Q: What does ML-r2SCAN+rVV10 give for Ba<sub>2</sub>ScAlTe<sub>5</sub> (Cmc2<sub>1</sub>, orthorhombic)?
A: The hole mass is 0.77 m_e.

Task: estimate the ML-r2SCAN result for In-doped SiO<sub>2</sub> glass (24 cation % In) (remark: a learned potential made the glass).
Answer: static dielectric constant 5.86